{"compound": "Ta4W3Ru", "space_group": "Pmmm", "method": "ML-r2SCAN", "imaginary part of the interband dielectric function at 0.5 eV": 54}
{"compound": "Ba10Ca5Mg3In6", "space_group": "Pmn21", "method": "ML-r2SCAN", "imaginary part of the interband dielectric function at 0.5 eV": 43.8}
{"compound": "TiV₅Mn₆", "space_group": "P4̄2₁m, no. 113", "method": "ML-r2SCAN", "imaginary part of the interband dielectric function at 0.5 eV": 54}
{"compound": "NbGa₂Al₆", "space_group": "P6̄2m, no. 189", "method": "ML-r2SCAN", "imaginary part of the interband dielectric function at 0.5 eV": 62}